formula, symmetry, method, hole effective mass mh* in the (001) plane [mₑ]
Cs3Mg2CdCl9, P-3m1, ML-r2SCAN+rVV10, 1.89
tetragonal RbSmTa2O7, No. 123, ML-DFT (r2SCAN), 2.02
rhombohedral CsLaSe2, No. 166, ML-r2SCAN+rVV10, 0.84
trigonal Tl2Al2Bi2O7, No. 164, ML-DFT (r2SCAN), 3.6
rhombohedral Mg2Ga3ScS8, No. 166, ML-DFT (r2SCAN), 1.10
hexagonal Li3Ir2Br9, No. 194, ML-DFT (r2SCAN), 3.5
rhombohedral Mn8B4Br3O12F, No. 167, ML-DFT (r2SCAN), 7.2
rhombohedral CoMn2F6, No. 148, ML-r2SCAN+U, 16.5